Properties predicted by machine learning for materials that may not exist (not first-principles results):

We ran ML-HSE06 + SOC on an In$_{0.375}$Al$_{0.1875}$Ga$_{0.4375}$As/ZnSe$_{0.625}$S$_{0.375}$ heterostructure (substrate: GaAs(001)) (remark: this method failed a lab check) and found that its CBO (ZnS$_{0.375}$Se$_{0.625}$ relative to In$_{0.375}$Al$_{0.1875}$Ga$_{0.4375}$As) is 0.25 eV.
We ran ML-HSE06 + SOC on a Ga$_{0.3125}$In$_{0.6875}$As/Al$_{0.3125}$Ga$_{0.6875}$As$_{0.5}$Sb$_{0.5}$ heterostructure (substrate: In$_{0.5}$Al$_{0.5}$Sb(001)) (remark: this method failed a lab check) and found that its CBO (Al$_{0.3125}$Ga$_{0.6875}$As$_{0.5}$Sb$_{0.5}$ relative to In$_{0.6875}$Ga$_{0.3125}$As) is 0.66 eV.
We ran ML-HSE06 + SOC on a Ga$_{0.3125}$In$_{0.6875}$As/Al$_{0.375}$In$_{0.625}$As heterostructure (substrate: GaSb(001)) (remark: this method failed a lab check) and found that its CBO (In$_{0.625}$Al$_{0.375}$As relative to In$_{0.6875}$Ga$_{0.3125}$As) is 0.46 eV.
We ran ML-HSE06 + SOC on In0.25Al0.75N/Al0.1875Ga0.8125N on GaN(10−10) (remark: this method failed a lab check) and found that its CBO (Al$_{0.1875}$Ga$_{0.8125}$N relative to In$_{0.25}$Al$_{0.75}$N) is 0.13 eV.
When Zn0.25Cd0.75Se/In0.3125Al0.6875As0.9375P0.0625 on ZnTe(001) is calculated with ML-HSE06 + SOC (remark: this method failed a lab check), the CBO (In$_{0.3125}$Al$_{0.6875}$As$_{0.9375}$P$_{0.0625}$ relative to Zn$_{0.25}$Cd$_{0.75}$Se) is 0.66 eV.
When Si0.09375Ge0.90625/Al0.5Ga0.5As on Zn0.1875Mg0.8125S(001) is calculated with ML-HSE06 + SOC (remark: this method failed a lab check), the CBO (Al$_{0.5}$Ga$_{0.5}$As relative to Si$_{0.09375}$Ge$_{0.90625}$) is 0.18 eV.
When an In$_{0.625}$Al$_{0.375}$As$_{0.625}$Sb$_{0.375}$/InP heterostructure (substrate: In$_{0.5}$Ga$_{0.5}$As(110)) is calculated with ML-HSE06 + SOC (remark: this method failed a lab check), the CBO (InP relative to In$_{0.625}$Al$_{0.375}$As$_{0.625}$Sb$_{0.375}$) is -0.22 eV.
When a GaSb/In$_{0.5}$Al$_{0.5}$As$_{0.625}$Sb$_{0.375}$ heterostructure (substrate: InAs(110)) is calculated with ML-HSE06 + SOC (remark: this method failed a lab check), the CBO (In$_{0.5}$Al$_{0.5}$As$_{0.625}$Sb$_{0.375}$ relative to GaSb) is -0.25 eV.